According to ML-r²SCAN+rVV10, In5Br3Cl10F2 (#194) has an estimated direct band gap with SOC of 2.88 eV.